# Properties predicted by machine learning for possibly hypothetical materials (not simulated directly)

We ran ML-r2SCAN meta-GGA on Ba4Sr2Zn3Cu3 [Fm-3m] and found that its interband ε2 at 1.25 eV is 21.5.